Estimates from a network trained on simulations for possibly hypothetical materials

Li1 S1 Se1 V1 (213̄0) surface (space group P6₃mc), from the bulk band edges by ML-DFT (r2SCAN) → E_vac − E_VBM 4.7 eV
Ge3 H2 O10 Rb3 Tb1 (space group Pnma) by ML-DFT (r2SCAN) → hole effective mass 16 m₀
amorphous Si66Mg34 oxynitride with 26% N by ML-r²SCAN with HSE06's shift (remark: a learned potential made the glass; this method failed a lab check) → predicted E_g (Tauc) 5.4 eV
As4 Mo3 Ti3 (122) surface (space group Amm2) by ML-DFT (r2SCAN) → DFT-r2SCAN adsorption energy of atomic carbon 1.5 eV
Pt7Al3 (space group C2/m), (100) surface by ML-DFT (r2SCAN) → electron work function 4.8 eV
Fe4C3 (space group Pc), (010) surface by ML-DFT (r2SCAN) → γ_surf 2.1 J/m^2
Ta1 Ti1 (110) surface (space group P4̄3m) by ML-DFT (r2SCAN) → electron work function 4.4 eV
In₀.₇₅Ga₀.₂₅As₀.₅₆₂₅P₀.₄₃₇₅/Ge₀.₃₇₅Si₀.₆₂₅ (substrate: Si(001)) by ML-HSE06+SOC (remark: this method failed a lab check) → CBO (Si₀.₆₂₅Ge₀.₃₇₅ relative to In₀.₇₅Ga₀.₂₅As₀.₅₆₂₅P₀.₄₃₇₅) 0.1 eV
BaMoO₄ (barium molybdate(VI)) (space group I4₁/a), N(O) by ML-DD-RSH-CAM (remark: further charges may be stable) → (1−/0) level relative to the valence band maximum 3.9 eV
Ca2 Mg1 Nb2 O8 (101) surface (space group Cc), from the bulk band edges by ML-DFT (r2SCAN) → E_vac − E_VBM 6.7 eV
Ca₁₂Al₁₄O₃₃ (dodecacalcium hepta-aluminate) (space group P1) by ML-r²SCAN and HSE06 → electronic dielectric constant 2.6
amorphous B49Ge32Zr12Mg7 oxide by ML-r²SCAN+rVV10 (remark: a learned potential made the glass) → dens. 3.2 g/cm3
Al0.25Ga0.75As0.375P0.625/Si0.4375Ge0.5625 on InP(001) by ML-HSE06+SOC (remark: this method failed a lab check) → CBO (Si₀.₄₃₇₅Ge₀.₅₆₂₅ relative to Al₀.₂₅Ga₀.₇₅As₀.₃₇₅P₀.₆₂₅) -0.4 eV
Na6Be2O5 (space group P42/mnm) by ML-DFT (r2SCAN) → electronic contribution to the dielectric constant from r2SCAN 2.6
Ac3 Ge3 N11 Si3 (space group P1) by ML-r²SCAN and HSE06 → electronic dielectric constant 5.0
Mn2 O4 Pu1 (space group P2₁/c) by ML-DFT (r2SCAN) → low-frequency dielectric constant 19
Ba1 Ca6 Sr2 (space group P4₂/mnm) by ML-DFT (r2SCAN) → plasma frequency 2.2 eV
amorphous In₂₀.₇Ge₉.₁W₅.₃O₆₅ by ML-r²SCAN+rVV10 (remark: a learned potential made the glass) → Young's modulus E 85 GPa
C1 Co2 Pr2 Sn1 (121) surface (space group Immm) by ML-DFT (r2SCAN) → electron work function 3.4 eV
amorphous B₁₇.₂Si₁₁.₉Zn₆.₁Sn₃.₁O₆₁.₈ by ML-r²SCAN+rVV10 (remark: a learned potential made the glass) → dens. 2.9 g/cm3
amorphous ZnNiBP (atomic ratio Zn:Ni:B:P = 40:18:12:30) by ML-DFT (r2SCAN) (remark: a learned potential made the glass) → ΔE_form -0.1 eV atom⁻¹
LaP7 (space group P21/c) by ML-DFT (r2SCAN) (remark: without LO-TO splitting) → ω_max(Γ) 489 cm^-1
AlWO₄(201̄) on tetragonal GeO₂(100), lattice match 2 by ML-r²SCAN+rVV10 (remark: this method failed a lab check) → work of interfacial separation 0.9 J/m^2
two-layer PbSb₂S₄ by ML-r²SCAN+rVV10 (remark: this method failed a lab check) → interlayer separation energy 0.29 J/m^2